Tc in the Au matrix (T = 800 K) was studied in ML-r²SCAN, where its ΔG_seg at grain boundaries equals -0.10 eV.
Within ML-r²SCAN, an Y2C/O-terminated diamond(001) Schottky contact is found to have an interface energy E_int of -6.19 J m-2.
Within ML-r2SCAN+rVV10, Cu2RbBr3 (Pnma, #62) is found to have a valence-band hole effective mass of 6.8 m₀.
NbMnCa9N9 (P-1, #2) was studied in ML-r2SCAN+rVV10, where its bulk modulus equals 90 GPa.
a Ca5Au2/Si(001) Schottky contact was studied in ML-r²SCAN, where its interface energy E_int equals -0.05 J m-2.
The (001) surface of Cu8BaP4 (I4/m, #87) was studied in ML-r²SCAN, where its E_vac − E_F equals 3.96 eV.
bilayer P was studied in ML-r2SCAN+rVV10 (remark: this method failed a lab check), where its interfacial work of separation equals 0.374 J m-2.
The (11-1) surface of GeTiO4 (P2/c, #13) (from the bulk band edges) was studied in ML-HSE06, where its valence band maximum below the vacuum level equals 8.83 eV.
Within ML-r²SCAN, Sr2RhO3Cl (P21/m) (at 300 K) is found to have a monoisotopic lattice thermal conductivity of 3.7 W/(m K).
Within ML-HSE06, As29Sb22Te49 glass (at.%) (remark: a learned potential made the glass) is found to have an estimated band gap excluding tail states of 1.27 eV.
Within ML-r²SCAN, an isolated Cu solute atom in face-centered tetragonal In is found to have an enthalpy of dissolution of the solute from its elemental form of 0.77 eV.
Ta2O5–ZnO–SnO2–WO3 glass (20.5 mol% Ta2O5, 39.8 mol% ZnO, 22.9 mol% SnO2, 16.9 mol% WO3) was studied in ML-r2SCAN+rVV10 (remark: a learned potential made the glass), where its Young's modulus equals 87 GPa.